Q: What does ML-r2SCAN give for NaLiSnF6 (P-31c)?
A: The hole mass is 27.3 m_0.

Q: What does ML-r²SCAN+rVV10 give for bismuth indium sulfide (Bi₃In₅S₁₂) (Ia-3d, No. 230)?
A: The hole mass is 2.22 m_0.

Q: What does ML-r2SCAN give for Li₆H₅F (C2/m, No. 12)?
A: The hole mass is 1.06 m_0.

Task: estimate the ML-r²SCAN+rVV10 result for CsAlSe2 (I4/mcm).
Answer: hole mass 1.37 m_0

Q: What does ML-r²SCAN+rVV10 give for C₁₆H₁₁ClN₂O₄ (P-1, No. 2)?
A: The hole mass is 9.1 m_0.

Q: What does ML-r2SCAN give for U2MgS4 (Pca21)?
A: The hole mass is 3.3 m_0.

Q: What does ML-r2SCAN give for Na3PO2Zn2 (Pbca)?
A: The hole mass is 1.38 m_0.

Q: What does ML-r2SCAN give for Ga3Rh5O12 (C2/c)?
A: The hole mass is 5.6 m_0.